Estimates, from a fitted model

# ML-estimated polycrystalline shear modulus [GPa]
BiInN | 17.7
SiO | 35.9
NiBa<sub>3</sub>Cl<sub>8</sub> | 14.1
Zr<sub>0.6</sub>Y<sub>0.4</sub>N<sub>0.967</sub> | 153
Yb<sub>0.6</sub>Nd<sub>0.4</sub> | 12.1
Ga<sub>4</sub>Sr<sub>3</sub>Ge<sub>4</sub> | 33.4
Pt0.96Ni0.04 | 68
Na<sub>2</sub>CsI<sub>3</sub> | 6.8
LuSiCu<sub>2</sub> | 64
GeClN | 24.0
Cr<sub>3</sub>Si<sub>2</sub> | 120
Ti<sub>3</sub>Sn<sub>0.72</sub>Ge<sub>0.28</sub>C<sub>2</sub> | 118
FeP(SeS3)3 | 8.5
FHfMo | 71
Cu<sub>6</sub>Ge<sub>5</sub> | 45.2
Mg0.6Cd2.4Sb2 | 14.8
WNi<sub>8</sub> | 95
Ti<sub>0.75</sub>Ir<sub>0.25</sub>B<sub>1.97</sub> | 203
Co<sub>6</sub>Al<sub>23</sub>Yb<sub>4</sub> | 70
Co<sub>2</sub>Dy<sub>2</sub>BaO<sub>7</sub> | 75
LuNi2Sn3 | 47.3
N<sub>2</sub>Si<sub>9</sub>B<sub>36</sub>O | 143
Al<sub>2</sub>Dy<sub>2</sub>BaO<sub>7</sub> | 96
Zr<sub>1.9</sub>Ni<sub>2</sub>Sn<sub>1.1</sub> | 67
CaGe<sub>0.2</sub>Si<sub>0.8</sub>Se<sub>3</sub> | 18.5
Ag0.86Ge0.14 | 25.8
W<sub>0.7</sub>Ru<sub>0.3</sub>S<sub>2</sub> | 33.7
Dy<sub>0.99</sub>Tb<sub>0.01</sub> | 24.5
La<sub>4</sub>Ga<sub>0.6</sub>Al<sub>0.4</sub>SbS<sub>9</sub> | 26.5
Eu<sub>0.96</sub>Sr<sub>0.04</sub>S | 35.9
MoAl<sub>2</sub>Ba<sub>8</sub>P<sub>2</sub>O<sub>19</sub> | 34.8
Er<sub>0.6</sub>Pr<sub>0.4</sub> | 20.7